Neural-network predictions for real and hypothetical materials (not first-principles results).

When the (1 2 0) Ni3Pd surface in P4_2/n, tetragonal is calculated with an ML model of the study of adsorption in HSE06 (starting from r2SCAN's structures), the HCOO adsorption energy (HSE06) is -1.44 eV.
When amorphous Si75Al18Ti7 oxide is calculated with ML-HSE06 hybrid DFT (remark: a learned potential made the glass), the predicted gap with tail states is 4.79 eV.
We ran ML-r2SCAN meta-GGA on GaGe4As in P3m1, trigonal and found that its shear modulus of elasticity is 52 GPa.
We ran ML-r2SCAN+rVV10 on ZnCN2 in I-42d, tetragonal (remark: without LO-TO splitting) and found that its highest Γ-point phonon frequency is 2219 1/cm.
We ran ML-r2SCAN+rVV10 with HSE06 band edges on Te-site N (N_Te) in Cs2SiTeS2 in C2/m, monoclinic (remark: further charges may be stable) and found that its (0/-1) CTL above the VBM is 1.29 eV.
We ran ML-r2SCAN meta-GGA on melt-quenched amorphous AlZrHfOx (Al:Zr:Hf = 67:19:14) (remark: a learned potential made the glass) and found that its dielectric constant κ (static) is 12.9.
When I4/mcm Co2B(101)/R-3 ZnSnF6(01-12) is calculated with ML-r2SCAN+rVV10 with HSE06 band edges (remark: this method failed a lab check), the n-type SBH is 0.44 eV.
We ran ML-r2SCAN with hybrid band edges on Si0.9Sm0.1O1.67N0.19 on top of GaN (remark: a learned potential made the glass; this method failed a lab check; 4f levels left out) and found that its conduction band offset (barrier for electrons) is 3.56 eV.
We ran ML-r2SCAN+rVV10 with HSE06 band edges on Fm-3m Al(111)/Pnma LaRhO3(001) (remark: this method failed a lab check) and found that its n-type SBH is 0.80 eV.
When Zr2Ga3 in Fdd2, orthorhombic is calculated with ML-r2SCAN meta-GGA, the electrical resistivity at 300 K is 37.4 μΩ cm.
When melt-quenched amorphous Hf–Ge–Se (38 at.% Hf, 11 at.% Ge and 51 at.% Se) is calculated with ML-r2SCAN with HSE06's shift (remark: a learned potential made the glass; this method failed a lab check), the predicted Tauc band gap is 2.20 eV.
We ran ML-r2SCAN meta-GGA on Fe8Co3Ni in P-3m1, trigonal and found that its formation enthalpy is -0.12 eV per atom.
When KIn3Te5 in P213 is calculated with ML-r2SCAN+rVV10, the shear modulus of elasticity is 10.7 GPa.
We ran ML-r2SCAN+rVV10 on LiNiO2 in P-42m, tetragonal (absolute temperature 300 K) and found that its isotopically pure lattice thermal conductivity is 19.8 W/mK.
When the (1 0 0) ScSb surface in Fm-3m, cubic is calculated with an ML model of the study of adsorption in HSE06+D4 (starting from r2SCAN's structures), the E_ads(O) from HSE06+D4 is -0.28 eV.
When Sm2AlS in Cmcm, orthorhombic is calculated with ML-r2SCAN meta-GGA, the plasma energy ħω_p is 3.03 eV.
We ran ML-r2SCAN with HSE06 band edges on Al on C's site in Sn15CH64 in P1 (in the growth that favours it most) (remark: further charges may be stable) and found that its energy of defect formation with the Fermi level at the gap centre is 2.27 eV.
We ran ML-r2SCAN+rVV10 with HSE06 band edges on the TiAl(101)/rutile-structured SnO2(110) interface and found that its n-type SBH is -0.51 eV.
When P3_121 Se(10-10) grown on P2_1/c La2SiO5(10-1) is calculated with ML-r2SCAN+rVV10 (remark: this method failed a lab check), the interfacial work of separation is 0.38 J m-2.
We ran ML-r2SCAN with HSE06's shift on melt-quenched amorphous BSiLaOx (B:Si:La = 53:26:21) (remark: a learned potential made the glass; this method failed a lab check) and found that its predicted Tauc band gap is 6.67 eV.
When the (0 1 1) Na4P4O12·4H2O surface in P2_1/c, monoclinic is calculated with ML-r2SCAN meta-GGA, the valence band maximum below the vacuum level is 7.06 eV.
When SnTa(PO4)3 in P1, triclinic is calculated with ML-r2SCAN and HSE06, the static k value is 8.1.
When BaMoO2F in P4/mmm is calculated with ML-r2SCAN+U (remark: without LO-TO splitting), the highest Γ-point phonon frequency is 579 1/cm.
We ran ML-r2SCAN+rVV10 on 2L-PbBi2Se4 (remark: this method failed a lab check) and found that its work of adhesion is 0.294 J m-2.